Machine-learning estimates, not calculations

Within surrogate HSE06, the C_O-La_Ga pair in β-Ga2O3 [C2/m] is found to have a binding energy of the +4 complex of -0.07 eV. Li on Al's site next to interstitial C in cubic AlAs was studied in ML-predicted HSE06, where its pair binding energy for a Fermi level at mid-gap equals 1.05 eV. Cl substituting for O as a nearest neighbour of As substituting for Al in alpha-Al2O3 [R-3c] was studied in ML-estimated HSE06, where its equilibrium binding energy at the conduction band's bottom equals 2.18 eV. Within estimated HSE06, the Sc_Si-V_Zr pair in zircon-type ZrSiO4 is found to have a binding energy (positive if they attract) (Sc_Si(-1) + v_Zr(-3) → Sc_Si–v_Zr(-4)) of 0 eV. Within ML-predicted HSE06, the nearest-neighbour pair of H at an interstitial site and W on the Hf sublattice in polar orthorhombic HfO2 is found to have a binding energy (positive if they attract) (Fermi level at the conduction band's bottom) of -0.16 eV. Within surrogate HSE06, C on O's site next to Sr on La's site in hexagonal La2O3 is found to have a binding energy (positive if they attract) (C_O(+2) + Sr_La(-1) → C_O–Sr_La(+1)) of 0.57 eV. Within ML-HSE06, Sn on Si's site next to Sn on Si's site in 4H-SiC is found to have a pair binding energy at total charge 0 of -0.17 eV. Within ML-estimated HSE06, B on Ge's site next to Zn on Ge's site in zinc-blende SiGe [F-43m] (an ordered alloy) is found to have an association energy for B_Ge(-1) + Zn_Ge(-2) → B_Ge–Zn_Ge(-3) of -0.54 eV. Within ML-HSE06, the As_Si-Cu_Si complex in α-quartz SiO2 [P3221] is found to have an energy released by the reaction As_Si(0) + Cu_Si(-2) → As_Si–Cu_Si(-2) of 2.47 eV. The first-neighbour pair formed by La substituting for Hf and substitutional B on the Hf site in hafnon, HfSiO4 was studied in ML-HSE06, where its binding energy (positive if they attract) (Fermi level at the valence band's top) equals 0.87 eV. C replacing a Ga atom next to Sb in place of one Ga atom in zinc-blende GaAs [F-43m] was studied in ML-HSE06, where its defect-pair binding energy for C_Ga(+1) + Sb_Ga(+2) → C_Ga–Sb_Ga(+3) equals -0.4 eV. Within ML-estimated HSE06, Y at an In site beside La on the In site in zinc-blende InP is found to have a charge-neutral pair binding energy of -0.04 eV. Within ML-HSE06, manganese on the zinc site next to tantalum replacing a zinc atom in zinc-blende ZnS [F-43m] is found to have a binding energy (positive if they attract) (between neutral defects) of 0.95 eV. Within ML-HSE06, a Sn atom occupying a B site beside Si on the B site in h-BN is found to have an equilibrium binding energy at the conduction band's bottom of 0.47 eV. Within ML-HSE06, niobium replacing a germanium atom beside boron at a germanium site in diamond-cubic Ge [Fd-3m] is found to have a binding energy for B_Ge(-1) + Nb_Ge(+1) → B_Ge–Nb_Ge(0) of 0.37 eV. Within ML-predicted HSE06, the N_Si-Cu_i complex in c-Si is found to have a binding energy evaluated at the conduction band's bottom of 1.4 eV.